Estimates for ideal, clean interfaces

We ran ML-estimated r2SCAN+rVV10 on cubic YB6 (111)/hexagonal MoC (11-20) and found that its work of separation (WoS) is 3.36 J m⁻².

We ran ML-estimated r2SCAN+rVV10 on cubic ScSb (100)/orthorhombic BaCu2S2 (100) (remark: this method failed a lab check: work of separation) and found that its work of separation (WoS) is 1.36 J m⁻².

When hexagonal TaB2 (0001)/orthorhombic TiGe2 (111) is calculated with ML-estimated r2SCAN+rVV10, the work of separation (WoS) is 3.81 J m⁻².

When TaN (11-20) [P-6m2]/orthorhombic LaYO3 (110) is calculated with ML-estimated r2SCAN+rVV10 (remark: this method failed a lab check: work of separation), the work of separation (WoS) is 2.24 J m⁻².